Estimates, from a fitted model

Columns: ML-estimated high-frequency dielectric constant; ML-estimated enthalpy of formation [eV/atom]; ML-estimated Young's modulus [GPa]; ML-estimated E_g [eV]; ML-estimated bulk modulus [GPa]
Sr4Se3O10 [I4/mmm]: 3.25 -2.3 73 4.68 56
Ba4KSb3O12: 3.74 -2.5 141 3.66 110
Hg4CeS12: 6.7 -0.48 37.2 1.95 29
AsFeSe4: 11.2 -0.25 45.8 1.04 30
Pb1.83Mg0.11Nb1.89O6.39: 5.8 -2.3 104 3.40 90
GaTe3: 13.1 -0.28 39.6 0.96 25
Ga1.06Fe0.94O3 [Pna21]: 4.61 -2.0 213 2.31 200
Ti4Sr6La2O17: 4.66 -3.5 191 3.64 130
MgGeSb2: 12.3 -0.16 52 0.88 49
CaLaSbO: 8.4 -2.4 80 1.39 62
SiH4: 2.37 0.03 7.5 9.61 3.5
Al0.41In0.03B0.0448Ga0.5152N: 4.66 -1.1 288 4.14 200
Bi2SrO4: 4.66 -1.8 48.6 3.06 26
HgCr1.9Ga0.1S4: 8.2 -0.75 80 1.35 90
BeSr2Na2Cl8: 2.65 -2.4 29.2 7.38 26
MnCe2BaSe5: 7.5 -1.9 66 1.41 51
Ti3Ba4O10: 4.71 -3.4 145 3.43 110
Al0.12Ga0.38Co0.34In0.16Sb [F-43m]: 21.4 -0.20 100 0.35 75
GaB3O6: 2.90 -2.6 180 6.10 110
Al3Ni2O14Ta3: 3.97 -2.9 242 3.78 180
Cd3O11Os3: 10.9 -1.2 190 0.05 190
La0.1Lu0.9I3: 4.26 -1.5 21.2 3.70 15
Ag2ZnGeS0.6Se3.4: 7.1 -0.40 47.6 1.76 51
CsO3 (cesium ozonide) [I4/mcm]: 2.48 -0.68 17.3 2.61 16